Estimates for ideal, clean interfaces

Pnma TiSi (110)/Cc Cu2SiS3 (010); ML-predicted r2SCAN+rVV10 (remark: this method failed a lab check: work of separation); W_sep: 1.42 J/m²
F-43m BAs (111)A/Pbam Pb3O4 (110); ML-predicted r2SCAN+rVV10; W_sep: 1.69 J/m²
Pnma SrTa2O6 (100)/Pnma CaSnO3 (100); ML-predicted r2SCAN+rVV10; W_sep: 2.77 J/m²
P6/mmm LaCu2 (10-10)/Pm-3m LaCd (110); ML-predicted r2SCAN+rVV10; W_sep: 2.31 J/m²
P-62m Pt2Ge (10-11)/P41212 Ti5Si4 (101); ML-predicted r2SCAN+rVV10; W_sep: 4.15 J/m²
Ia-3 Y2O3 (110)/Ia-3 Dy2O3 (110); ML-predicted r2SCAN+rVV10; W_sep: 2.93 J/m²
Cmcm NiB(110) on Fm-3m Rb2PtCl6(110); ML-predicted r2SCAN+rVV10 (remark: this method failed a lab check: work of separation); W_sep: 0.61 J/m²
Pm-3m Ni3Si (110)/P42/mnm TaO2 (100); ML-predicted r2SCAN+rVV10; W_sep: 2.15 J/m²
R-3m KNdS2 (0001)/R3m MoS2 (0001); ML-predicted r2SCAN+rVV10; W_sep: 0.26 J/m²
Pm-3m RuAl (100)/Pnma LaAsTe (100); ML-predicted r2SCAN+rVV10 (remark: this method failed a lab check: work of separation); W_sep: 3.13 J/m²
Cmcm ZrSi (001)/P21 Te2O5 (001); ML-predicted r2SCAN+rVV10 (remark: this method failed a lab check: work of separation); W_sep: 2.22 J/m²
Fd-3m YNi2 (100)/I41md TaP (001); ML-predicted r2SCAN+rVV10; W_sep: 3.96 J/m²